Estimates, from a fitted model

# ML-estimated Debye characteristic temperature [K]
La2Mg0.58Fe0.42 169
ZnS0.35Se0.65 292
MoLaTiVSc 232
Ca0.3Ge0.17Se0.83S0.7 224
Ga3Gd6Co3Ta 225
LaAlPd2 226
BaZn2In2 218
Pd2Pb 179
O2Sn3 242
Pd0.11Rh0.89 443
TmZn13 348
GdAuSb2 196
YRu2As2 317
Lu0.7Sc0.3MnSi 365
NbB2Rh2 400
Ce0.06La6.94Pd3 155
Pd0.57Ir0.43 353
CsFe2Bi2 [I4/mmm, tetragonal] 150
Lu2CrB6 697
Pt0.71Fe0.29 285
Sc3CdC 468
Sc2SbCo 331
MgAlCo2 [P63/mmc, hexagonal] 546
Ca18Si13Y5 375